However they are worded, all statements below give machine-learned estimates of the named method's results, not calculations or measurements. Some random noise has been added.

The estimated HSE06 complex binding energy (sum of the two neutral formation energies minus that of the neutral pair) for the 1NN complex of a single Pd interstitial with Pd at an interstitial site in silicon is 0.9 eV.
Next is an interface holding B at 0.56 monolayer coverage between Au(111) and rock salt-type SrO(001) (remark: this method failed a lab check: a work of adhesion's change between two substrates), where estimated r2SCAN+rVV10 puts the film-substrate work of separation (including relaxation, with the impurity remaining on the surface where it is more stable) at 2.09 J/m2.
For Fe2P-type Pd2Si(0001) coated with Au(001), with 1.4e15 Mg atoms per square centimetre at the boundary (remark: not checked against measurements), estimated r2SCAN gives the relaxed work of separation (cost per unit area of detaching the film, with the impurity on the more favourable face) as 2.0 J/m2.
The estimated r2SCAN prediction for the interfacial work of separation of Ni(111) in contact with N-ended Ta2N(-12-11) (ε-Fe2N structure) across an interface containing 13.7 atoms of O per square nanometre (remark: not checked against measurements) is 0.5 J/m2.
What does estimated HSE06 give for the neutral-pair binding energy of a defect pair in SiGe (F-43m) with one Cu atom in an interstitial position next to a single Pd atom replacing Ge? about 1.8 eV.
Note on In at a site normally held by Si at the interface between Yb and Si(110) (remark: an idealized interface): interfacial dopant segregation energy with estimated r2SCAN is -1.2 eV.
According to estimated r2SCAN, the work of adhesion (energy per area to part the interface into relaxed surfaces, leaving the impurity where the energy is lower) for a film of Na(110) on Si-ended CoSi(111) (FeSi structure) with Cl at a coverage of 1.10 ML at the interface (remark: not checked against measurements) equals 1.34 J/m2.
The value we adopt for the estimated HSE06 trap binding energy (last interstitial only, all species neutral, positive if trapped) of interstitial N attached to the vacancy-dopant cluster ZnV in Si (Fd-3m) is 4.5 eV.
With the estimated HSE06 functional, the pair dissociation energy (energy needed to split the neutral pair into isolated neutral defects) for HfZrO4 containing the Ag-on-Hf substitution and Bi on the O sublattice as nearest neighbours works out to about 5.5 eV.
Using estimated HSE06, we find that the binding energy (energy released when two neutral defects form a neutral pair) for a pair of adjacent defects in InGaAs2 (P-4m2) comprising an interstitial Zn atom and Ag occupying one Ga site is 2.04 eV.
Question: For the Fe_i defect in the first coordination shell of La occupying one Ge site in SiGe, ordered as zinc blende (the real alloy is random), what is the pair binding energy (energy of the isolated neutral defects minus that of the neutral pair) in estimated HSE06? Answer: 2.37 eV.
The estimated r2SCAN value of the dopant segregation energy (best interface site relative to the semiconductor interior, negative if the interface is preferred) for the Al interstitial in the interfacial region of amorphous Ti0.8Zr0.2O2/Ge(001) (remark: an idealized interface; a learned potential made the glass) is -5.9 eV.
Our estimated HSE06 estimate of the neutral-pair binding energy (positive when the pair is more stable than its separate neutral parts) for a pair of adjacent defects in Si (Fd-3m) comprising a single Hf interstitial and an interstitial Hf atom is 1.46 eV.
Estimated HSE06 attachment energy (one extra neutral interstitial joining a neutral cluster, positive if bound) for the defect in germanium made by adding O at an interstitial site to a vacancy decorated with three Mg on adjacent substitutional sites: 4.1 eV.
For the complex binding energy (sum of the two neutral formation energies minus that of the neutral pair) for a complex of one S atom in place of a host O atom and C substituting for O at nearest-neighbour separation in wurtzite ZnO, the estimated HSE06 value is -0.1 eV.
According to estimated HSE06, the cluster binding energy (isolated neutral vacancy and dopants minus the neutral cluster) for a vacancy decorated with two S and one P on adjacent substitutional sites in silicon equals about 6.9 eV.
The short answer is that the estimated HSE06 neutral complex binding energy for Re on the Ge sublattice as a nearest neighbour of one Sn atom in place of a host Ge atom in SiGe, ordered as zinc blende (the real alloy is random) is 0.51 eV.
